Estimated by a model fitted to DFT

low quartz (silica), Nb at the Si position complexed with F at the O position (NbSi–FO) | ML-DFT-HSE06 (remark: shallow levels aren't counted) | E_CBM - E(1+/2+) 4.64 eV
diamond cubic silicon, interstitial O atom complexed with an interstitial Cr atom (O_i–Cr_i) | ML-predicted DFT-HSE06 (remark: shallow levels aren't counted) | donor ionization energy (0/1+) 0.01 eV
hexagonal La2O3 (P-3m1), Ca on La's site next to interstitial Ni | ML-estimated DFT-HSE06 (remark: shallow levels aren't counted) | donor ionization energy (0/1+) 2.89 eV
zinc-blende gallium arsenide, Ta at the Ga position complexed with a Ga-on-As antisite defect (TaGa–GaAs) | surrogate DFT-HSE06 (remark: shallow levels aren't counted) | donor ionization energy (0/1+) 1.17 eV